ML-r2SCAN meta-GGA gives the crystalline Zr₃Nb/a-ZrO₂ interface (remark: a learned potential made the glass; this method failed a lab check) an effective work function of 3.6 eV. ML-r2SCAN meta-GGA predicts that triclinic Bi₁₅GaZr₈O₄₀ [P1] has a hole mass of 3 m_e. ML-r2SCAN with HSE06 band edges gives the V_Mn defect in orthorhombic CuGaMnS [I2₁2₁2₁] (Δμ at the growth limit of lowest defect ΔH_f) (remark: further charges may be stable) a formation energy with Fermi level in mid gap of 0.6 eV. ML-r2SCAN meta-GGA gives SrY2ZnFe11 [Pm-3n] a plasma frequency of 3.0 eV. ML-r2SCAN+rVV10 with HSE06 band edges predicts that a CuScS₂(112̄0)/beryllium selenide (110) heterostructure has a valence offset (film less substrate) of 0.5 eV. ML-HSE06 hybrid DFT gives Tl2GdScSe4 [P2/m] a predicted band gap of 1.4 eV. ML-r2SCAN+U+rVV10 predicts that orthorhombic YCrCl₆ [P2₁2₁2] has a bulk modulus of 19 GPa. ML-HSE06 + SOC gives AlSb₀.₆₈₇₅As₀.₃₁₂₅/Mg₀.₃₁₂₅Hg₀.₆₈₇₅S on a (110) GaSb substrate (remark: this method failed a lab check) a hole barrier from the first layer into the second of 1.0 eV.